Within ML-r2SCAN+rVV10, SrLu2Se4 in Pnma, No. 62 is found to have a mean electron effective mass of 0.47 electron masses. Within ML-r²SCAN, RhPTe in Pca21, No. 29 is found to have a mean electron effective mass of 0.76 electron masses. Within ML-r²SCAN, RbDy2TlO4 in P4/ncc, No. 130 is found to have a mean electron effective mass of 0.59 electron masses. Within ML-r2SCAN+rVV10, Ge3Te2Se in C2/m, No. 12 is found to have a mean electron effective mass of 0.157 electron masses. CuInGa4S8 in R3m, No. 160 was studied in ML-r²SCAN, where its mean electron effective mass equals 0.176 electron masses. Cs2HNiF6 in I4/mmm, No. 139 was studied in ML-r2SCAN+U, where its mean electron effective mass equals 11.6 electron masses. Within ML-r²SCAN, zinc orthostannate in Imma, No. 74 is found to have a mean electron effective mass of 0.250 electron masses. CNGS in Amm2, No. 38 was studied in ML-r²SCAN, where its mean electron effective mass equals 1.90 electron masses. Within ML-r²SCAN, Y3In5S12 in Ia-3d, No. 230 is found to have a mean electron effective mass of 0.36 electron masses. Tl2AgAsCl6 in I4/m, No. 87 was studied in ML-r2SCAN+rVV10, where its mean electron effective mass equals 0.46 electron masses. Ba2MgSnSe5 in Cmc21, No. 36 was studied in ML-r²SCAN, where its mean electron effective mass equals 0.241 electron masses. Within ML-HSE06 with spin-orbit coupling where it matters, over all directions, LiAl3P2S2 in P-4m2 is found to have a mean electron effective mass of 0.40 electron masses. Within ML-r²SCAN, sodium plumbate in C2/m, No. 12 is found to have a mean electron effective mass of 0.36 electron masses. Pb2MnGe2O7 in C2/c, No. 15 was studied in ML-r2SCAN+U, where its mean electron effective mass equals 0.58 electron masses. Within ML-r2SCAN+rVV10, C4H6N4O7 in P-1, No. 2 is found to have a mean electron effective mass of 9.8 electron masses. Within ML-r2SCAN+rVV10, ZnGe4N4H2O6 in Pbcn is found to have a mean electron effective mass of 0.42 electron masses.